Machine-learning estimates, not calculations

Formula; Method; Remark; Result
hexagonal VB2(10-11)/tetragonal WB(001); ML-predicted r2SCAN+rVV10; -; work of interfacial separation 3.6 J/m^2
hexagonal Ru(0001)/PbFCl-type NdOCl(001); ML-predicted r2SCAN+rVV10; this method failed a lab check: work of separation; work of interfacial separation 0.6 J/m^2
C15 YPt2(111)/monoclinic Nb6C5(021); ML-predicted r2SCAN+rVV10; -; work of interfacial separation 3.7 J/m^2
AlB2-type YSi2(11-20)/fergusonite NdNbO4(010); ML-predicted r2SCAN+rVV10; this method failed a lab check: work of separation; work of interfacial separation 0.9 J/m^2
Cmcm TiSi2(021) on Fm-3m Li2Se(111); ML-predicted r2SCAN+rVV10; this method failed a lab check: work of separation; work of interfacial separation 0.4 J/m^2
Fm-3m ScSe(100) on Pm-3m TiRu(110); ML-predicted r2SCAN+rVV10; -; work of interfacial separation 2.1 J/m^2
Cmcm ZrSi(111) on Pnma IrSi(011); ML-predicted r2SCAN+rVV10; -; work of interfacial separation 2.9 J/m^2
P6/mmm MgB2(10-10) on P42/mnm MgH2(100); ML-predicted r2SCAN+rVV10; this method failed a lab check: work of separation; work of interfacial separation 3.3 J/m^2
tetragonal Sn(100)/β-ThCl4(101); ML-predicted r2SCAN+rVV10; this method failed a lab check: work of separation; work of interfacial separation 0.2 J/m^2
413 MAX phase AlTi4N3(0001)/tetragonal Ta2Si(112); ML-predicted r2SCAN+rVV10; -; work of interfacial separation 4.8 J/m^2
marcasite-type NiSb2(010)/cubic Fe(100); ML-predicted r2SCAN+rVV10; -; work of interfacial separation 2.6 J/m^2
cubic V3Sb(110)/tetragonal W5Si3(110); ML-predicted r2SCAN+rVV10; -; work of interfacial separation 5.7 J/m^2
Fm-3m Au(111) on I4/mcm Nb5Si3(110); ML-predicted r2SCAN+rVV10; -; work of interfacial separation 3.4 J/m^2
P6/mmm YCu5(10-10) on Pm-3m Pd3Sn(100); ML-predicted r2SCAN+rVV10; -; work of interfacial separation 3.8 J/m^2
C15 YNi2(100)/orthorhombic CaTi2O4(001); ML-predicted r2SCAN+rVV10; -; work of interfacial separation 2.1 J/m^2
cubic MgSe(100)/cubic Cu3TaSe4(100); ML-predicted r2SCAN+rVV10; -; work of interfacial separation 0.8 J/m^2
Pm-3m NiAl(110) on Fm-3m Pt(100); ML-predicted r2SCAN+rVV10; -; work of interfacial separation 4.7 J/m^2
tetragonal Pb2ZrTiO6(110) [perovskite (100)]/tetragonal RbN3(112); ML-predicted r2SCAN+rVV10; -; work of interfacial separation 0.8 J/m^2
P-31m Ta2N(10-10) on R-3 ZnPdF6(01-12); ML-predicted r2SCAN+rVV10; this method failed a lab check: work of separation; work of interfacial separation 5.7 J/m^2
orthorhombic Mo2C(101)/hexagonal Ho(0001); ML-predicted r2SCAN+rVV10; -; work of interfacial separation 4 J/m^2
Fm-3m InTe(110) on C2/m Ga2O3(100); ML-predicted r2SCAN+rVV10; this method failed a lab check: work of separation; work of interfacial separation 0.4 J/m^2
antiperovskite Ti3AlN(110)/bcc Na(100); ML-predicted r2SCAN+rVV10; -; work of interfacial separation 1 J/m^2
Cmcm ScGe(010) on P63/mcm Zr5Si3(10-10); ML-predicted r2SCAN+rVV10; -; work of interfacial separation 2.7 J/m^2
rhombohedral Bi4Se3(0001)/trigonal Ge2As2Te5(0001); ML-predicted r2SCAN+rVV10; this method failed a lab check: work of separation; work of interfacial separation 0.4 J/m^2
Fd-3m ZnAl2S4(111) on R-3m RbDyO2(0001); ML-predicted r2SCAN+rVV10; -; work of interfacial separation 0.8 J/m^2
Pm-3m BaNbO3(100) on P-4m2 AlInAs2(001) [zincblende (100)]; ML-predicted r2SCAN+rVV10; this method failed a lab check: work of separation; work of interfacial separation 1.4 J/m^2
Pbam Y4C5(100) on Fd-3m Ti2C(111); ML-predicted r2SCAN+rVV10; -; work of interfacial separation 2.4 J/m^2
orthorhombic CaAg(010)/monoclinic ZrO2(110); ML-predicted r2SCAN+rVV10; this method failed a lab check: work of separation; work of interfacial separation 1.1 J/m^2
orthorhombic RuAs2(010)/grossite CaAl4O7(100); ML-predicted r2SCAN+rVV10; -; work of interfacial separation 0.8 J/m^2
cubic HfW2(100)/AuCu3-type TmIn3(100); ML-predicted r2SCAN+rVV10; -; work of interfacial separation 3.6 J/m^2
cubic Mo3Si(110)/hexagonal Mg(0001); ML-predicted r2SCAN+rVV10; -; work of interfacial separation 2.6 J/m^2
Tl(0001) on top of Si-terminated La2SiO5(010); ML-predicted r2SCAN+rVV10; this method failed a lab check: a work of adhesion's change between two substrates; work of separation (WoS) 0.4 J/m^2